Estimates, from a fitted model

# ML-estimated band gap [eV]; ML-estimated bulk modulus [GPa]
AgSbSeO, 1.19 70
Cu2ZnSn0.15Ge0.85S4, 2.01 80
CuCdCsS2, 2.61 30
Ge0.99Sn0.01Te, 0.65 36
K0.98Ag0.02Cl, 7.56 18
PtSeO3, 2.63 38
Ge3MoN6, 2.50 110
Fe1.9Cu0.1O3, 2.20 200
CrTaPb2O6, 2.21 150
Na8GeSe6, 2.39 25
CsAsSe4, 1.81 13
VAg(ClO4)2, 2.56 25
H2Cd3B16O28, 5.76 140
monoclinic P1.95Te0.05S3 (#14), 2.87 14
Nb2Tl4Te11, 0.57 22
BiSnKTe4, 0.57 19
SbGeF7, 5.44 15
tetragonal InHgAlSe4 (#82), 1.97 37
SrAg2GeSe4, 1.38 41
Mn0.4Zn1.52N0.18O0.9, 1.76 110
K3P2Se8Ag3, 2.25 25
Mg3LaP3, 1.12 59
ZnSmRbSe3, 2.46 28
CsGe0.95Mn0.05I3, 1.64 14
Cs3Sb0.7Bi1.3Cl9, 2.85 15
La4SrO7, 5.20 110
CeKAsP2S8, 2.45 25
LiBaFeF6, 3.90 48
GeO1.98S0.02, 4.67 90
Cu1.8Ni0.2O, 2.41 120
CsGaO2, 4.92 69
CsTi0.29W1.71O6, 3.31 75